{"compound": "Pd3 Rb2 Se4", "space_group": "#20", "method": "ML-r²SCAN+rVV10", "valence-band separation E_v1 − E_v2 [eV]": 0.020}
{"compound": "Cs4 Pd1 S8 Sb2", "space_group": "#2", "method": "ML-r²SCAN+rVV10", "valence-band separation E_v1 − E_v2 [eV]": 0.016}
{"compound": "NaLi4Hf4Ag3O12", "space_group": "Cc", "method": "ML-r²SCAN", "valence-band separation E_v1 − E_v2 [eV]": 0.009}
{"compound": "C14H12O8Zn2", "space_group": "#88", "method": "ML-r²SCAN+rVV10", "valence-band separation E_v1 − E_v2 [eV]": 0.000}
{"compound": "C2 Li1 Rb1", "space_group": "#43", "method": "ML-r²SCAN", "valence-band separation E_v1 − E_v2 [eV]": 0.012}
{"compound": "C12H10ClN3O2W", "space_group": "P-1", "method": "ML-r²SCAN+rVV10", "valence-band separation E_v1 − E_v2 [eV]": 0.029}
{"compound": "Ac3 Bi1 S6 Sc2", "space_group": "#36", "method": "ML-r²SCAN+rVV10", "valence-band separation E_v1 − E_v2 [eV]": 0.240}
{"compound": "C14H12N2O6Mg", "space_group": "#15", "method": "ML-r²SCAN+rVV10", "valence-band separation E_v1 − E_v2 [eV]": 0.005}
{"compound": "B1 Br3 Rb1", "space_group": "#58", "method": "ML-r²SCAN+rVV10", "valence-band separation E_v1 − E_v2 [eV]": 0.002}
{"compound": "Br2 Cl1 K3", "space_group": "#164", "method": "ML-r²SCAN+rVV10", "valence-band separation E_v1 − E_v2 [eV]": 0.000}
{"compound": "Al1 Ba2 Mg1 N3", "space_group": "#2", "method": "ML-r²SCAN", "valence-band separation E_v1 − E_v2 [eV]": 0.024}
{"compound": "Rb4Tl4H8Se7S", "space_group": "I4/m", "method": "ML-r²SCAN", "valence-band separation E_v1 − E_v2 [eV]": 0.026}
{"compound": "B1 La1 S4 Sr1", "space_group": "#9", "method": "ML-r²SCAN", "valence-band separation E_v1 − E_v2 [eV]": 0.109}
{"compound": "C41H35FeNAs2", "space_group": "#1", "method": "ML-r²SCAN+rVV10", "valence-band separation E_v1 − E_v2 [eV]": 0.073}
{"compound": "C6H10AgF", "space_group": "#76", "method": "ML-r²SCAN+rVV10", "valence-band separation E_v1 − E_v2 [eV]": 0.001}
{"compound": "K2ReOCl5 (potassium pentachlorooxorhenate(V))", "space_group": "#62", "method": "ML-r²SCAN+rVV10", "valence-band separation E_v1 − E_v2 [eV]": 0.001}
{"compound": "Na2In5Ag3Ge5Te20", "space_group": "P-1", "method": "ML-r²SCAN+rVV10", "valence-band separation E_v1 − E_v2 [eV]": 0.009}
{"compound": "Tl2RaCr2O8", "space_group": "R-3m", "method": "ML-r²SCAN", "valence-band separation E_v1 − E_v2 [eV]": 0.426}
{"compound": "C2 K1 O6 Sb1", "space_group": "#15", "method": "ML-r²SCAN", "valence-band separation E_v1 − E_v2 [eV]": 0.002}
{"compound": "Ca4ZrFe2Cu6Se12", "space_group": "P1", "method": "ML-r²SCAN+rVV10", "valence-band separation E_v1 − E_v2 [eV]": 0.078}
{"compound": "Ag2 Cl6 Cs2 Sr1", "space_group": "#12", "method": "ML-r²SCAN+rVV10", "valence-band separation E_v1 − E_v2 [eV]": 0.017}
{"compound": "Cl4 H18 O4 Se16", "space_group": "#2", "method": "ML-r²SCAN+rVV10", "valence-band separation E_v1 − E_v2 [eV]": 0.153}
{"compound": "La3 O7 P1", "space_group": "#12", "method": "ML-r²SCAN", "valence-band separation E_v1 − E_v2 [eV]": 0.010}
{"compound": "MgBi2O(BO3)2", "space_group": "P63/m", "method": "ML-r²SCAN+rVV10", "valence-band separation E_v1 − E_v2 [eV]": 0.074}
{"compound": "Ca2 Cd1 Se3", "space_group": "#15", "method": "ML-r²SCAN+rVV10", "valence-band separation E_v1 − E_v2 [eV]": 0.005}
{"compound": "K2HgF4", "space_group": "I4/mmm", "method": "ML-r²SCAN", "valence-band separation E_v1 − E_v2 [eV]": 0.137}
{"compound": "LiCaTlSn", "space_group": "F-43m", "method": "ML-r²SCAN", "valence-band separation E_v1 − E_v2 [eV]": 1.001}
{"compound": "GdInTeO6", "space_group": "P21/c", "method": "ML-r²SCAN", "valence-band separation E_v1 − E_v2 [eV]": 0.000}
{"compound": "ZnSnF6", "space_group": "P-31c", "method": "ML-r²SCAN", "valence-band separation E_v1 − E_v2 [eV]": 0.000}
{"compound": "Ti6Sn7O26", "space_group": "P21", "method": "ML-r²SCAN", "valence-band separation E_v1 − E_v2 [eV]": 0.033}
{"compound": "Br4 H2 Sc1 Tl1", "space_group": "#15", "method": "ML-r²SCAN+rVV10", "valence-band separation E_v1 − E_v2 [eV]": 0.352}
{"compound": "B9 C1 Mg1", "space_group": "#166", "method": "ML-r²SCAN", "valence-band separation E_v1 − E_v2 [eV]": 0.301}